Machine-learning estimates, not calculations

* zircon-type CaCrO₄(101) grown on spinel ZnAl₂S₄(110): estimated r2SCAN+rVV10 interfacial work of separation 0.59 J/m^2
* C15 PrMg₂(100) grown on β-WP₂(010): estimated r2SCAN+rVV10 interfacial work of separation 2.71 J/m^2
* orthorhombic Nb₂C(011) grown on hexagonal CuAlO₂(10-10): estimated r2SCAN+rVV10 (remark: this method failed a lab check: work of separation) interfacial work of separation 2.07 J/m^2
* cubic Ir₃Ge₇(110) grown on orthorhombic VB(111): estimated r2SCAN+rVV10 interfacial work of separation 3.14 J/m^2
* marcasite-type CuSe₂(001) grown on tetragonal YPO₄(110): estimated r2SCAN+rVV10 (remark: this method failed a lab check: work of separation) interfacial work of separation 0.36 J/m^2
* CsCl-type LiTl(110) grown on fluorite-type PrH₂(111): estimated r2SCAN+rVV10 interfacial work of separation 1.03 J/m^2
* P63/mmc CrSb(10-10) on Fm-3m GeTe(100): estimated r2SCAN+rVV10 (remark: this method failed a lab check: work of separation) interfacial work of separation 0.81 J/m^2
* Pt₃Sn(111)/rhombohedral MoB2-structured MoB₂(01−12) interface: estimated r2SCAN+rVV10 (remark: this method has passed no lab check, and failed one on pairs that react) interfacial work of separation 3.44 J/m^2
* orthorhombic Pd₃S(110) grown on tetragonal FeGa₃(101): estimated r2SCAN+rVV10 (remark: this method failed a lab check: work of separation) interfacial work of separation 3.58 J/m^2
* Fm-3m BaO(100) on P21/c ZnAs2(100): estimated r2SCAN+rVV10 interfacial work of separation 0.76 J/m^2
* tetragonal TiAl(101) grown on γ′-Cu₃Al(021): estimated r2SCAN+rVV10 interfacial work of separation 3.32 J/m^2
* F-43m YPtSb(100) on Immm LiC(101): estimated r2SCAN+rVV10 interfacial work of separation 0.92 J/m^2
* cubic Fe₄N(100) grown on cubic CdS(100): estimated r2SCAN+rVV10 (remark: this method failed a lab check: work of separation) interfacial work of separation 2.65 J/m^2
* Sr(001)/cubic perovskite-structured SrMoO₃(110) interface: estimated r2SCAN+rVV10 (remark: this method has passed no lab check, and failed one on pairs that react) interfacial work of separation 1.39 J/m^2
* bcc V(100) grown on hexagonal YGa₂(10-11): estimated r2SCAN+rVV10 interfacial work of separation 3.03 J/m^2
* CuZn(110)/B-type pentoxide-structured Ta₂O₅(111) interface: estimated r2SCAN+rVV10 (remark: this method failed a lab check: a work of adhesion's change between two substrates) interfacial work of separation 0.66 J/m^2